Estimates, from a fitted model

Columns: ML-estimated band-gap energy [eV]; ML-estimated low-frequency dielectric constant; ML-estimated Hill shear modulus [GPa]
Hf1 O1 Te1 1.2 21 33.4
K1.6Na0.4CoO2 [P21/c] 2.0 9 15.4
Sn0.995Gd0.005O2 3.9 12 101
Ca0.03Pb0.97S 0.48 220 29.6
C3 F13 Fe2 Ir1 O3 2.9 4.1 12.4
Na0.97Cu0.03SbP2S6 2.3 14 9.8
Ag2 In2 S6 Si1 2.4 10 17.9
Rb0.1Cs0.9PbI3 1.8 17 6.4